- triclinic In<sub>2</sub>MnCoO<sub>5</sub> (P-1), neutral O vacancy (V<sub>O</sub>), O-rich: ML-r2SCAN+U energy of formation 3.9 eV
- RbZn2O(BO3) (P1), neutral O vacancy, O-rich: ML-r2SCAN+rVV10 energy of formation 4.7 eV
- Ca4Sb2O (I4/mmm), neutral O vacancy, O-rich: ML-r2SCAN+rVV10 energy of formation 6.6 eV
- orthorhombic Sr<sub>7</sub>C<sub>2</sub>As<sub>2</sub> (Pmma), neutral As vacancy (V<sub>As</sub>), As-rich: ML-r2SCAN meta-GGA energy of formation 3.6 eV
- monoclinic CuSc<sub>4</sub>SiGeS<sub>5</sub> (Cm), neutral S vacancy (V<sub>S</sub>), S-rich: ML-r2SCAN+rVV10 energy of formation 3.8 eV
- orthorhombic In<sub>9</sub>Pt<sub>4</sub>Nd<sub>11</sub> (Cmmm), neutral Pt vacancy (V<sub>Pt</sub>), Pt-rich: ML-r2SCAN meta-GGA energy of formation 2.5 eV
- C14H13P5IZn (P-1), neutral I vacancy, I-rich: ML-r2SCAN+rVV10 energy of formation 2.4 eV
- orthorhombic RuMoSi (Ima2), neutral Si vacancy (V<sub>Si</sub>), Si-rich: ML-r2SCAN meta-GGA energy of formation 3.3 eV
- tetragonal AgPmSb<sub>2</sub> (P4/nmm), neutral Ag vacancy (V<sub>Ag</sub>), Ag-rich: ML-r2SCAN+rVV10 energy of formation 0.5 eV
- monoclinic C<sub>7</sub>H<sub>8</sub>O<sub>2</sub> (P2<sub>1</sub>/c), neutral O vacancy (V<sub>O</sub>), O-rich: ML-r2SCAN meta-GGA energy of formation 2.8 eV
- Re3B (Cmcm), neutral B vacancy, B-rich: ML-r2SCAN meta-GGA energy of formation 1.7 eV
- VB2 (P63/mmc), neutral V vacancy, V-rich: ML-r2SCAN meta-GGA energy of formation 3.1 eV
- triclinic ZnAg<sub>2</sub>GeTe<sub>2</sub>O<sub>2</sub> (P1), neutral O vacancy (V<sub>O</sub>), O-rich: ML-r2SCAN meta-GGA energy of formation 2.7 eV
- triclinic FeMg<sub>3</sub>La<sub>2</sub>Na<sub>3</sub>F<sub>18</sub> (P1), neutral Na vacancy (V<sub>Na</sub>), Na-rich: ML-r2SCAN+U energy of formation 6.4 eV
- PdTi39As40 (I4), neutral As vacancy, As-rich: ML-r2SCAN meta-GGA energy of formation 1.9 eV
- trigonal Al<sub>6</sub>Cu<sub>7</sub>Pd (P3m1), neutral Cu vacancy (V<sub>Cu</sub>), Cu-rich: ML-r2SCAN meta-GGA energy of formation 0.2 eV
- Zr7Tc3N2 (Cmmm), neutral Tc vacancy, Tc-rich: ML-r2SCAN meta-GGA energy of formation 2.3 eV
- CaAgAs2 (Pnma), neutral Ca vacancy, Ca-rich: ML-r2SCAN meta-GGA energy of formation 4.1 eV
- monoclinic ordered Ga<sub>1.5</sub>Al<sub>0.5</sub>O<sub>3</sub> (P2<sub>1</sub>/m), neutral Ga vacancy (V<sub>Ga</sub>), Ga-rich: ML-r2SCAN+U energy of formation 9.3 eV
- orthorhombic GaPdSc<sub>2</sub> (Pmma), neutral Ga vacancy (V<sub>Ga</sub>), Ga-rich: ML-r2SCAN meta-GGA energy of formation 1.9 eV
- triclinic Na<sub>4</sub>BaZr<sub>2</sub>Ge<sub>10</sub>Rh<sub>2</sub>O<sub>30</sub> (P-1), neutral O vacancy (V<sub>O</sub>), O-rich: ML-r2SCAN meta-GGA energy of formation 3.1 eV
- rhombohedral MoLa<sub>6</sub>O<sub>12</sub> (R-3), neutral Mo vacancy (V<sub>Mo</sub>), Mo-rich: ML-r2SCAN meta-GGA energy of formation 14.5 eV
- cubic Ni<sub>2</sub>Au (Fm-3m), neutral Ni vacancy (V<sub>Ni</sub>), Ni-rich: ML-r2SCAN meta-GGA energy of formation 0.6 eV
- orthorhombic Lu<sub>2</sub>ZnO<sub>4</sub> (Pnma), neutral Zn vacancy (V<sub>Zn</sub>), Zn-rich: ML-r2SCAN meta-GGA energy of formation 5.5 eV